Estimated by a model fitted to DFT

ML-estimated HSE06 gives W on Hf's site next to W on Hf's site in monoclinic HfO2 [P21/c] an E_b (> 0 is attractive) for neutral defects of 0.17 eV.